Learned estimates of DFT results for materials that may not exist:

[ML-DFT (PBEsol)] Sc2InN in Cmcm, (023) surface: surface formation energy = 1.35 J m-2
[ML-r²SCAN+rVV10] tetragonal In₂Te₂Se in I4₁md, (In_Te + Te_In) defect complex, charge: 0: formation energy of a close antisite pair = 3.04 eV
[ML-r²SCAN+rVV10 with HSE06 band edges] Pnma IrGe(001) on Pnma LaScO3(100) (remark: this method failed a lab check): φBn = 2.36 eV
[ML-DFT (r2SCAN)] Ir host with B solute at T = 800 K: intergranular segregation free energy = -1.61 eV
[ML-r²SCAN with HSE06 band edges] orthorhombic ordered Sr₀.₅Ca₁.₅Si in Pmc2₁, antisite Ca on the Sr sublattice (Ca_Sr), in the growth that favours it most (remark: further charges may be stable): defect formation energy with EF halfway between the VBM and CBM = -0.04 eV
[an ML model of a dielectric-dependent hybrid + SOC] La₀.₅Bi₀.₅Al₀.₂₅Sc₀.₇₅O₃/La₀.₅Bi₀.₅GaO₃, pseudomorphic on KTaO₃(001) (remark: this method failed a lab check): VBO (first layer relative to the second layer) = 0.15 eV
[ML-HSE06 + SOC] Al0.875Ga0.125Sb/In0.4375Al0.5625As0.5Sb0.5 on GaSb(001) (remark: this method failed a lab check): VBO (first layer relative to the second layer) = 0.16 eV
[ML-r²SCAN with HSE06 band edges] Co2Si on InAlP2(001) (remark: this method failed a lab check): φBn = 1.15 eV